Surrogate-model predictions

At the surrogate r2SCAN+rVV10 level, a hexagonal Mg(0001)/L12 Ni3Si(111) stack shows a work of separation of 2.6 J/m².
According to surrogate r2SCAN+rVV10, a B2 PrMg(110)/hexagonal WN(0001) stack has a work of separation of 4.3 J/m².
At the surrogate r2SCAN+rVV10 level, Pm-3m ZrRu(100) on R32 Ni3S2(10-11) shows a work of separation of 3.4 J/m².
At the surrogate r2SCAN+rVV10 level, P-3m1 Nd2O3(0001) on I4/mmm Tb2O2Te(101) shows a work of separation of 1.2 J/m².
According to surrogate r2SCAN+rVV10, a cubic YZn(110)/orthorhombic Sr2Nb2O7(010) stack (remark: this method failed a lab check: work of separation) has a work of separation of 1.7 J/m².
According to surrogate r2SCAN+rVV10, TiSi(210) covered by Cu(001) (remark: this method has passed no lab check, and failed one on pairs that react) has a work of separation of 3.2 J/m².
At the surrogate r2SCAN+rVV10 level, a hexagonal AlN(0001)A/cubic Rb2TeCl6(111) stack shows a work of separation of 0.5 J/m².
At the surrogate r2SCAN+rVV10 level, P-6m2 ZrTe(10-10) on I4/mmm Y2BiO2(103) shows a work of separation of 0.7 J/m².
At the surrogate r2SCAN+rVV10 level, a tetragonal Zr9S2(001)/NaCl-type NaH(100) stack (remark: this method failed a lab check: work of separation) shows a work of separation of 1 J/m².
At the surrogate r2SCAN+rVV10 level, a tetragonal Ta3B2(110)/orthorhombic YGe(010) stack shows a work of separation of 3.3 J/m².
At the surrogate r2SCAN+rVV10 level, a hexagonal Ru2B3(10-12)/orthorhombic PtGe(011) stack shows a work of separation of 2.6 J/m².
At the surrogate r2SCAN+rVV10 level, a cubic Cs2TeCl6(111)/rhombohedral Sb2Te2Se(0001) stack shows a work of separation of 0.2 J/m².
According to surrogate r2SCAN+rVV10, P-3m1 La2O3(0001) on Fm-3m BaSe(100) has a work of separation of 0.6 J/m².
According to surrogate r2SCAN+rVV10, W-ended W2B(001) covered by AgMg(110) (remark: this method has passed no lab check, and failed one on pairs that react) has a work of separation of 3.3 J/m².
According to surrogate r2SCAN+rVV10, Fm-3m YSb(100) on P42/mnm RuO2(100) has a work of separation of 2 J/m².
According to surrogate r2SCAN+rVV10, an orthorhombic SrCaGe(001)/hexagonal MoTe2(0001) stack has a work of separation of 0.6 J/m².